Estimates from a network trained on simulations (not simulated directly):

We ran ML-r²SCAN+rVV10 with HSE06 band edges on a cubic ZrO2 (110)/chalcopyrite CaGeN2 (001) stack and found that its Ev(ZrO2) - Ev(CaGeN2) is -1.7 eV.